Estimates for ideal, clean interfaces

Q: What does estimated r²SCAN+rVV10 give for D03 Fe3Si (110) on top of cubic GaP (110) (remark: this method failed a lab check: work of separation)?
A: The work of separation is 2.2 J/m².